Surrogate-model predictions

- Pm-3m PdCu3(110) on Pm-3m BaZrO3(110): estimated r2SCAN+rVV10 (remark: this method failed a lab check: work of separation) work of separation 1.27 J/m²
- Pt6Si5(001)/Fe3Al2Si4(001) interface: estimated r2SCAN+rVV10 work of separation 4.21 J/m²
- Na(110)/layered boron nitride-structured BN(0001) stack: estimated r2SCAN+rVV10 (remark: this method failed its lab check) work of separation 0.19 J/m²
- TaNi2(001)/InAs(100) interface: estimated r2SCAN+rVV10 (remark: this method failed a lab check: work of separation) work of separation 2.81 J/m²
- monoclinic MoO2(100)/TiGa3(001) interface: estimated r2SCAN+rVV10 work of separation 2.45 J/m²
- YP(100)/LiTl(110) interface: estimated r2SCAN+rVV10 work of separation 0.85 J/m²
- BaGeO3(001)/NiO(100) interface: estimated r2SCAN+rVV10 work of separation 0.92 J/m²
- Hf3Te2(001)/MnAl(201) interface: estimated r2SCAN+rVV10 work of separation 0.8 J/m²
- PdCu3(100)/LiPd(10-11) interface: estimated r2SCAN+rVV10 work of separation 3.02 J/m²
- Cmc21 Ag2GeS3(100) on I-42d CuGaS2(101): estimated r2SCAN+rVV10 work of separation 0.55 J/m²
- SrTl(100)/Na4OI2(001) interface: estimated r2SCAN+rVV10 (remark: this method failed a lab check: work of separation) work of separation 0.25 J/m²
- P63/mmc BaNiO3(10-10) on R-3c Cr2O3(0001): estimated r2SCAN+rVV10 work of separation 1.21 J/m²
- TaS2(0001)/Ag3Sn(001) interface: estimated r2SCAN+rVV10 work of separation 0.94 J/m²
- PdSi(011)/RbLuSe2(0001) interface: estimated r2SCAN+rVV10 (remark: this method failed a lab check: work of separation) work of separation 0.42 J/m²
- R-3m Ti5Al2C3(0001) on P63mc CdS(10-10): estimated r2SCAN+rVV10 (remark: this method failed a lab check: work of separation) work of separation 2.48 J/m²
- Cmcm HfSi2(010) on I4/mmm TaNi2(112): estimated r2SCAN+rVV10 work of separation 4.68 J/m²